Properties predicted by machine learning for known or invented materials:

BaZn<sub>2</sub>P<sub>2</sub>S<sub>8</sub> [#14] by ML-r2SCAN meta-GGA => predicted band gap 2.97 eV
MoNb<sub>4</sub>Ba<sub>7</sub>O<sub>20</sub> [#156] by ML-r2SCAN+rVV10 => predicted band gap 3.03 eV